Estimates for ideal, clean interfaces

At the surrogate r2SCAN+rVV10 level, the interface between Sc (0001) and Si-terminated RuSi (111) (caesium chloride type) (remark: this method has passed no lab check, and failed one on pairs that react) shows a W_sep of 3.86 J/m².